A fitted model's guesses for possibly hypothetical materials:

Calculations on ZrIr3 on CdTe(001) with ML-r2SCAN meta-GGA yield an energy per unit interface area of 0.92 J/m^2.
Calculations on AuCu on top of In2AsP(001) with ML-r2SCAN meta-GGA yield an energy per unit interface area of 0.64 J/m^2.
With ML-r2SCAN meta-GGA, we obtain for VNi2 on AlAs(001) an energy per unit interface area of 1.07 J/m^2.
Calculations on Yb on top of CdTe(110) with ML-r2SCAN meta-GGA yield an energy per unit interface area of -3.09 J/m^2.
Calculations on HfSn on top of Si(111) with ML-r2SCAN meta-GGA yield an energy per unit interface area of 0.27 J/m^2.
Calculations on Sc3CoC4 on top of BAs(110) with ML-r2SCAN meta-GGA yield an energy per unit interface area of 0.14 J/m^2.
With ML-r2SCAN meta-GGA, we obtain for HfGa3 on top of Si(100), with La segregated at the interface an energy per unit interface area of 0.74 J/m^2.
With ML-r2SCAN meta-GGA, we obtain for IrSn2 on GaSb(110) an energy per unit interface area of 0.71 J/m^2.
Calculations on Li on top of ZnO(0001) with ML-r2SCAN meta-GGA yield an energy per unit interface area of -6.66 J/m^2.
With ML-r2SCAN meta-GGA, we obtain for NbO on Si(001) an energy per unit interface area of -0.13 J/m^2.
Calculations on ZrOs on top of Ga2AsP(110) with ML-r2SCAN meta-GGA yield an energy per unit interface area of 0.58 J/m^2.
With ML-r2SCAN meta-GGA, we obtain for Cu2Sb on top of InGaAs2(110) an energy per unit interface area of 0.57 J/m^2.
With ML-r2SCAN meta-GGA, we obtain for MnSi on top of InAlAs2(110) an energy per unit interface area of 2.17 J/m^2.
Calculations on Mo3S4 on ZnSe(110) with ML-r2SCAN meta-GGA yield an energy per unit interface area of 0.76 J/m^2.
With ML-r2SCAN meta-GGA, we obtain for V3Pd on O-terminated diamond(111) an energy per unit interface area of -5.09 J/m^2.
Calculations on PtPb4 on InAlP2(110) with ML-r2SCAN meta-GGA yield an energy per unit interface area of 0.68 J/m^2.
Calculations on ZrBi on Si(111), with segregated Pt with ML-r2SCAN meta-GGA yield an energy per unit interface area of -0.26 J/m^2.
With ML-r2SCAN meta-GGA, we obtain for V2Ga5 on CdS(0001) an energy per unit interface area of 0.74 J/m^2.
Calculations on TaPd3 on In2AsP(001) with ML-r2SCAN meta-GGA yield an energy per unit interface area of 0.47 J/m^2.
Calculations on Zr3Ga2 on top of Ga2AsP(001) with ML-r2SCAN meta-GGA yield an energy per unit interface area of -0.28 J/m^2.
With ML-r2SCAN meta-GGA, we obtain for RhGe on GaAs(001) an energy per unit interface area of 1.06 J/m^2.
With ML-r2SCAN meta-GGA, we obtain for Mo3Si on top of GaSb(110) an energy per unit interface area of 1.50 J/m^2.
Calculations on ZrW2 on top of AlN(10-10) with ML-r2SCAN meta-GGA yield an energy per unit interface area of 2.27 J/m^2.
Calculations on TaIr on top of 4H-SiC(000-1) with ML-r2SCAN meta-GGA yield an energy per unit interface area of 1.39 J/m^2.